| compound | space group | system | theory | swap energy ΔE_swap for two nearby atoms [eV] |
|---|---|---|---|---|
| monoclinic La₃Au₇Ga₄ | C2/m, #12 | Au_Ga–Ga_Au double antisite, charge: 0 | ML-DFT-r2SCAN | -0.03 |
| TlGdTe2 | R-3m | Gd and Tl on each other's sites, charge: 0 | ML-r2SCAN+rVV10 | 1.29 |
| monoclinic BaMnB₂O₅ | P2₁/c, #14 | B_Ba–Ba_B double antisite, charge: 0 | ML-DFT-r2SCAN | 5.58 |
| orthorhombic Gd₂MoO₆ | P2₁2₁2₁, #19 | Gd_Mo–Mo_Gd double antisite, charge: 0 | ML-DFT-r2SCAN | 2.84 |
| cubic La₄Pd₁₂Si | Im3̄m, #229 | Si_Pd–Pd_Si double antisite, charge: 0 | ML-DFT-r2SCAN | 1.56 |
| cubic GaFe₂ | Fd3̄m, #227 | Fe_Ga–Ga_Fe double antisite, charge: 0 | ML-DFT-r2SCAN | 1.15 |
| Bi3Ga5O12 | Ia-3d | Ga and Bi on each other's sites, charge: 0 | ML-DFT-r2SCAN | 2.49 |
| LiSrB2 | I4/mmm | Li and Sr on each other's sites, charge: 0 | ML-r2SCAN+rVV10 | 2.13 |
| tetragonal BaFeMn₂O₅ | P4/nmm, #129 | Mn_Fe–Fe_Mn double antisite, charge: 0 | ML-r2SCAN+U | 0.82 |
| hexagonal Mg₆GaN₅ | P6₃/mcm, #193 | Mg_Ga–Ga_Mg double antisite, charge: 0 | ML-DFT-r2SCAN | 1.64 |
| cubic MnGd₂Tl | Fm3̄m, #225 | Mn_Gd–Gd_Mn double antisite, charge: 0 | ML-DFT-r2SCAN | 1.38 |
| orthorhombic PdCu | Pnma, #62 | Cu_Pd–Pd_Cu double antisite, charge: 0 | ML-DFT-r2SCAN | 0.29 |